A fitted model's guesses (not simulated directly)

When RhO2 on ZnS(110) is calculated with ML-r2SCAN, the interface energy is -0.21 J/m².